Within ML-r²SCAN+rVV10 with HSE06 band edges, monolayer PbI2 on Mo(100) (remark: this method failed a lab check) is found to have a Schottky barrier Φn of 1.2 eV. Within ML-HSE06 hybrid DFT, Cs2CdZn2S4 (C2/m) is found to have a predicted bandgap of 3.0 eV. A dilute solid solution of silver in Co (P63/mmc, No. 194) was studied in ML-r2SCAN meta-GGA, where its solution energy relative to the elemental solute equals 1.7 eV. Within ML-r²SCAN+U, CsRbTeF6 (P-31c, No. 163) is found to have an electron effective mass of 2.3 m_e. Within ML-r²SCAN+rVV10, Tl13P12Br3 (I4/m, No. 87) is found to have an enthalpy of formation of -0.2 eV/atom. AlZr3GaSiSe3 (P-4m2, No. 115) was studied in ML-r2SCAN meta-GGA, where its bulk elastic modulus equals 112 GPa. Within ML-r²SCAN+rVV10 with HSE06 band edges, Cl substituting for Se (Cl(Se)) in YScSe3 (C2/m, No. 12) (under the most favorable growth conditions for the defect) (remark: further charges may be stable) is found to have a formation energy ΔEf with the Fermi level at the center of the bandgap of -0.4 eV. Within ML-r2SCAN meta-GGA, the (331) surface of ScSb (Fm-3m) is found to have a surface energy per unit area of 0.9 J/m². InGa3O6 (C2, No. 5) was studied in ML-G0W0 with spin-orbit coupling, where its predicted bandgap equals 4.2 eV. Within ML-HSE06 + spin-orbit coupling, the AlP/AlGaP (Al content 68.75%) interface, pseudomorphic on GaAs(110) (remark: this method failed a lab check) is found to have a band offset VBM(AlP) − VBM(Al0.6875Ga0.3125P) of -0.2 eV. Within ML-HSE06 hybrid DFT, amorphous Si85Mg15 oxynitride with 32% N (remark: a learned potential made the glass) is found to have a predicted bandgap with tail states of 4.5 eV. A dilute solid solution of magnesium in Ti (P63/mmc, No. 194) was studied in ML-r2SCAN meta-GGA, where its solution energy relative to the elemental solute equals 0.6 eV. V2Co6Cu3O14 (R-3m, No. 166) was studied in ML-HSE06 hybrid DFT, where its predicted bandgap equals 1.9 eV. the MgZnO (Mg content 18.75%)/AlN interface, pseudomorphic on Mg0.1875Zn0.8125O(0001) was studied in ML-HSE06 + spin-orbit coupling (remark: this method failed a lab check), where its band offset VBM(Mg0.1875Zn0.8125O) − VBM(AlN) equals 0.3 eV. a-Hf0.54Ca0.3Zr0.16O1.7 was studied in ML-r²SCAN with HSE06's shift (remark: a learned potential made the glass; this method failed a lab check), where its predicted Tauc bandgap Eg equals 5.5 eV. Within ML-r²SCAN+rVV10, h-BN monolayer contacted by Tl(10-10) is found to have an unrelaxed W_sep of 0.3 J/m². Within ML-HSE06 hybrid DFT, C16H14N2S3 (P-1, No. 2) is found to have a predicted bandgap of 2.9 eV. Within ML-r²SCAN+rVV10, a (10-17)-oriented Rb2Zr3OF12 surface (R-3m, No. 166) is found to have a surface energy per unit area of 0.5 J/m². a-Ga50Se43Si7 was studied in ML-r²SCAN+rVV10 (remark: a learned potential made the glass), where its material density equals 4.8 g/cc. Ca4MgO5 (I4, No. 79) was studied in ML-r2SCAN meta-GGA, where its mh equals 1.9 m_e. Within ML-r²SCAN+rVV10, BaGe3Sb8Te2S14 (P-1) (at 300 K) is found to have a monoisotopic lattice thermal conductivity of 0.8 W/mK. A vacant As site (Va(As)) in BaZn(AsO4)F (P21/m, No. 11) was studied in ML-r²SCAN with HSE06 band edges (remark: further charges may be stable), where its (0/-) acceptor level above the valence band equals 3.0 eV. Within ML-r²SCAN+rVV10 with HSE06 band edges, Cu(111) deposited on BeO(11−20) is found to have a Schottky barrier Φn of 5.2 eV. the β-(Al0.25Sc0.75)2O3/β-(Al0.75In0.25)2O3 interface, pseudomorphic on β-Al0.75Ga1.25O3(−201) was studied in an ML model of a dielectric-dependent hybrid + spin-orbit coupling (remark: this method failed a lab check), where its band offset CBM(β-Al1.5In0.5O3) − CBM(β-Al0.5Sc1.5O3) equals -0.4 eV. Within ML-r2SCAN meta-GGA, the Hg–Cd antisite pair in HgCd3S4 (Pm-3m, No. 221) (charge: 0) is found to have an antisite pair formation energy (nearby sites) of 0.0 eV. Within ML-r2SCAN meta-GGA, Rh2Ni6PtH9 (P-31m, No. 162) is found to have a shear modulus of elasticity of 67 GPa. HgMn2F10 (C2, No. 5) was studied in ML-HSE06 hybrid DFT, where its ε_inf equals 2.8. Within ML-r2SCAN meta-GGA, a neutral vacant N site (Va(N)) in GeN (P63mc, No. 186) (μ_N at the N-rich limit) is found to have an energy of formation of 2.2 eV. Within ML-r2SCAN meta-GGA, Ni8Al (I4/mmm, No. 139) is found to have a shear modulus of elasticity of 101 GPa. Within ML-HSE06 hybrid DFT, Sr3HgGa8(MoO3)16 (P1, No. 1) is found to have a predicted bandgap of 1.6 eV. Within ML-r2SCAN meta-GGA, the (210) surface of La2CoGaC (P4/mmm) is found to have a surface energy per unit area of 1.1 J/m². Within ML-r2SCAN meta-GGA, a (0001)-oriented Ca9Ga9Sn6IrPt2 surface (P63/mmc, No. 194) is found to have a surface energy per unit area of 0.9 J/m².